BaSi6/Si(110) Schottky contact by ML-DFT (r2SCAN) → interface energy 0.4 J m-2
O7Tl2Zr2 in P21, No. 4 by ML-DFT (r2SCAN) → bulk modulus K 147 GPa
orthorhombic Pd3S(001)/trigonal CaSb2O6(10-12) interface by ML-r2SCAN+rVV10 with HSE06 band edges (remark: this method failed a lab check) → electron injection barrier 1.3 eV
Ba4Nb2O12W in R-3m, No. 166, point defect K_Ba by ML-DD-RSH-CAM (remark: further charges may be stable) → (0/−) charge transition level above the VBM 1.6 eV
ordered Sc0.25Al0.75N in Amm2, No. 38, (001) facet by ML-DFT (r2SCAN) → ionisation energy 4.6 eV
SrAg2Se2 in I4/mmm, Se migration by the vacancy mechanism, charge: -2, path: the easiest by ML-HSE06 on a learned potential's paths → migration energy ΔE_m 0.6 eV
Fe5Si3/4H-SiC(0001) Schottky contact by ML-DFT (r2SCAN) → interface energy 2.5 J m-2
ordered Rb1.5K0.5UO4 in P-3m1, No. 164 by ML-hybrid DFT (HSE06) → estimated band gap 4.1 eV
CaS4Y2 in Pnma, No. 62, point defect Ba_Ca, at the defect's most favorable μ limit by ML-r2SCAN with HSE06 band edges (remark: further charges may be stable) → formation energy ΔE_f with the Fermi level at the center of the bandgap 0.3 eV
S3Tl3Y in P21/m, No. 11 by ML-hybrid DFT (HSE06) → estimated band gap 1.6 eV
Ru2SnTi in I4/mmm, No. 139, (110) facet by ML-DFT (r2SCAN) → WF 4.2 eV
junction between KNbO3 and AgSb0.75Ta0.25O3 on a (001) KTaO3 substrate by an ML model of a dielectric-dependent hybrid + spin-orbit coupling (remark: this method failed a lab check) → conduction band offset of AgTa0.25Sb0.75O3 with respect to KNbO3 -0.5 eV
non-crystalline NiIrP (atomic ratio Ni:Ir:P = 60:26:14) by ML-DFT (r2SCAN) (remark: a learned potential made the glass; the modulus is about 15% above a fully relaxed glass's) → modulus of elasticity in tension 132 GPa
Ag17GePt9 in R3m, No. 160 by ML-DFT (r2SCAN) → plasma frequency 4.7 eV
Y4GeAsPt2 in P21/m by ML-r2SCAN, quasi-harmonic to first order → r²SCAN orientation-averaged coefficient of linear thermal expansion at 300 K 10 10⁻⁶/K
Hf24O64PdTi7 in Cm, No. 8, point defect Pd_Hf, at the defect's most favorable μ limit by ML-r2SCAN with HSE06 band edges (remark: further charges may be stable) → formation energy ΔE_f with the Fermi level at the center of the bandgap 1.3 eV
amorphous Si56B31Mg13 oxynitride with 27% N by ML-r2SCAN+rVV10 (remark: a learned potential made the glass) → material density 2.4 g/cm^3
Au8NiSb8Ta6W in F-43m, No. 216 by ML-DFT (r2SCAN) → estimated band gap 0.3 eV
AuFe4Zr5 in P4/mmm, No. 123 by ML-DFT (r2SCAN) → plasma frequency 3.5 eV
CuInTe2 in I-42d, No. 122, (110) facet by an ML model of the study of adsorption in HSE06+D4 (starting from r2SCAN+rVV10's structures) → energy of adsorption of oxygen from D4-corrected HSE06 2.0 eV
non-crystalline HfScB (atomic ratio Hf:Sc:B = 35:34:31, mass density 2.308 g cm⁻³) by ML-r2SCAN+rVV10 (remark: a learned potential made the glass) → formation energy per atom -0.1 eV per atom
Ge4O16PdSn3 in P2, No. 3 by ML-DFT (r2SCAN) → ΔH_f -1.6 eV per atom
P2RhZr in P-6m2, No. 187 by ML-r2SCAN+rVV10 → estimated band gap 0.0 eV
Fd-3m LiZn(111) on F-43m BeS(100) by ML-r2SCAN+rVV10 (remark: this method failed a lab check) → work of separation 1.2 J m-2
non-crystalline CaZrY (atomic ratio Ca:Zr:Y = 71:22:7) by ML-DFT (r2SCAN) (remark: a learned potential made the glass) → material density 2.4 g/cm^3
F6PtSr in R-3, No. 148 by ML-r2SCAN+U → direction-averaged coefficient of linear thermal expansion (CLTE) at 300 K 20 10⁻⁶/K
Zr-terminated SrZrO3(010) (orthorhombic perovskite structure)/Cu(111) interface by ML-r2SCAN+rVV10 (remark: this method failed a lab check) → work of separation 1.1 J m-2
CsCl-type SmRh(110) deposited on body-centered tetragonal In(110) by ML-r2SCAN+rVV10 (remark: this method failed a lab check) → work of separation 2.0 J m-2
amorphous Ge42Se32Ta26 by ML-r2SCAN+rVV10 (remark: a learned potential made the glass) → formation energy per atom -0.3 eV per atom
junction between SrTi0.5Hf0.5O3 and SrSnO3 on a (001) BaHf0.25Ti0.75O3 substrate by an ML model of a dielectric-dependent hybrid + spin-orbit coupling (remark: this method failed a lab check) → conduction band offset of SrSnO3 with respect to SrHf0.5Ti0.5O3 -0.9 eV
MoO6Sc2 in Pbcn, No. 60 by ML-r2SCAN+U (remark: without LO-TO splitting) → highest optical phonon frequency at Γ 857 1/cm
cubic Rb2S(111) deposited on tetragonal Rb2HgO2(101) by ML-r2SCAN+rVV10 (remark: this method failed a lab check) → work of separation 0.4 J m-2